Surrogate-model predictions for known or invented materials (not simulated directly):

Bi4TlO7(0001) slab (space group P-3m1, #164) by ML-RPBE → DFT-RPBE COOH adsorption energy -0.07 eV